crystal, symmetry, method, remark, result
amorphous Co74Ta21B5, -, ML-r²SCAN, a learned potential made the glass, formation energy 0.05 eV atom⁻¹
CsC2N2I3, No. 59, ML-r2SCAN+rVV10, -, hole effective mass 2.48 mₑ
Bi6TiZr2O15, No. 19, ML-r2SCAN+rVV10, -, hole effective mass 3.9 mₑ
(110) Nb6S surface, No. 15, ML-r²SCAN, -, workfunction 3.63 eV
GaN(0001)/YIr2 interface, -, ML-r2SCAN with HSE06 band edges, this method failed a lab check, n-type Schottky barrier 1.16 eV
Cr4FeGeW2F23, No. 76, ML-r2SCAN+U, -, electron effective mass 9.1 mₑ
glassy Ti20.2Zr8.2Nb4.2O67.4, -, ML-r2SCAN+rVV10, a learned potential made the glass, formation energy -3.33 eV atom⁻¹
"cubic HfRu(100)/hexagonal YB2(10-11) stack, fit 2", -, ML-r2SCAN+rVV10, this method failed a lab check, ideal work of separation 3.82 J/m2
(100) Ga20Sr3Ba2 surface, No. 99, ML-r²SCAN, -, workfunction 3.64 eV
β-Ga2O3(010)/Ir2Si interface, -, ML-r²SCAN, -, specific interfacial energy 1.28 J/m2
monolayer HfSe2/VS2 interface, -, ML-r2SCAN+rVV10 with HSE06 band edges, this method failed a lab check, n-type Schottky barrier 0.77 eV
cesium hydride, No. 15, ML-HSE06, -, predicted band gap Eg 3.42 eV
largely disordered Ag3Mo on top of Al2O3, -, ML-r²SCAN, a learned potential made the glass, unrelaxed work of adhesion 1.02 J/m2
NaReSiO6, R-3, ML-r²SCAN, -, hole effective mass 5.1 mₑ
Y2Zn2O5, P4/ncc, ML-r²SCAN, without LO-TO splitting, highest phonon wavenumber at q = 0 (without LO–TO splitting) 662 cm-1
R-3c InF3(10-14) on P63/mmc MgMoN2(0001), -, ML-r2SCAN+rVV10, this method failed a lab check, ideal work of separation 2.89 J/m2